Output of a DFT surrogate for known or invented materials.

When BPO2S2 in C2 is calculated with ML-HSEsol, the predicted energy gap is 4.02 eV.

When BaAg5Al7 in Imm2, orthorhombic is calculated with ML-r²SCAN, the predicted energy gap is 0.00 eV.